Surrogate-model predictions

## cubic VN (100) deposited on cubic TbTe (100)
surrogate r2SCAN+rVV10 results
work of separation W_sep: 1 J m-2

## Fm-3m TiC(100) on P4/mcc TaTe4(100)
surrogate r2SCAN+rVV10 results
work of separation W_sep: 0.5 J m-2

## P6/mmm Li3N(11-20) on Pmn21 Cu2MgSiSe4(010)
surrogate r2SCAN+rVV10 results
work of separation W_sep: 1.5 J m-2

## Co (0001) on a tetragonal zirconia-type HfO₂ (101) substrate
surrogate r2SCAN+rVV10 results
remark: this method failed a lab check: a work of adhesion's change between two substrates
work of separation W_sep: 1.4 J m-2

## orthorhombic Ba₂In₂O₅ (100) deposited on hexagonal InN (101̄0)
surrogate r2SCAN+rVV10 results
work of separation W_sep: 2.4 J m-2

## hexagonal Sr (0001) deposited on trigonal Ta₂C (0001)
surrogate r2SCAN+rVV10 results
work of separation W_sep: 2.1 J m-2

## Ca (111) on a N-terminated ε-TaN-type TaN (112̄1) substrate
surrogate r2SCAN+rVV10 results
remark: this method has passed no lab check, and failed one on pairs that react
work of separation W_sep: 2.6 J m-2

## tetragonal NbTe₄ (111) deposited on orthorhombic BeO₂H₂ (011)
surrogate r2SCAN+rVV10 results
remark: this method failed a lab check: work of separation
work of separation W_sep: 0.4 J m-2

## cubic Ta (110) deposited on rhombohedral CaCN₂ (011̄2)
surrogate r2SCAN+rVV10 results
remark: this method failed a lab check: work of separation
work of separation W_sep: 1.2 J m-2

## tetragonal In (101) deposited on monoclinic TaAs₂ (201̄)
surrogate r2SCAN+rVV10 results
work of separation W_sep: 1.4 J m-2

## P42/mnm V8N(100) on F-43m TiPtGe(110)
surrogate r2SCAN+rVV10 results
remark: this method failed a lab check: work of separation
work of separation W_sep: 4.8 J m-2

## rhombohedral MoS₂ (0001) deposited on tetragonal CuInTe₂ (103)
surrogate r2SCAN+rVV10 results
work of separation W_sep: 0.2 J m-2